Estimated by a model fitted to DFT

low quartz (SiO₂), defect pair of an interstitial vanadium atom and an interstitial F atom; ML-HSE06; association energy (p-type limit, E_F = E_v, positive means attraction): 0.13 eV
silicon, nearest-neighbour pair of Na at an interstitial site and the Ag-on-Si substitution; ML-predicted HSE06; binding energy (positive if they attract) (Ag_Si(-1) + Na_i(+1) → Ag_Si–Na_i(0)): 0.79 eV